Estimates, from a fitted model

# ML-estimated band gap [eV]
As₃Cs₄FeSe₈Tl is 1.20
Li₀.₀₅Ag₀.₉₅AlSe₂ (#122) is 2.65
Rb₂Te₄Zn₃ is 2.59
CdHfS₃ is 2.17
Rb₁.₉₇Cs₀.₀₃PdBr₄I₂ is 1.35
BaCe₀.₅Pr₀.₅CuS₃ is 1.65
Ge₀.₁₅Sn₀.₈₅O₂ is 3.83
BClN₂Pb₂ is 2.55
Rb2MoI6 is 1.03
CrO₆Rh₂ is 0.48
BaTi₀.₄Si₀.₆S₃ is 1.56
AgBr₂O₈P is 2.96
Cu₃HoO₁₂V₄ is 0.42
Br₄Pt is 1.27
CaCu₂Ge₂O₇ is 2.84
La₄O₃Sb₂ is 0.64
CdSn0.04C0.96O3 is 4.66
Cl₂Cs₂CuI₂ is 1.70
La2Co2S2O3 is 1.49
Ti₀.₈₅Ge₀.₁₅O₂ is 3.14
CuLaSeN is 1.22
Al₀.₀₈Ga₀.₉₂As is 1.51
Mn₆N₅Tm is 1.27
CdSe₄SiZn is 2.66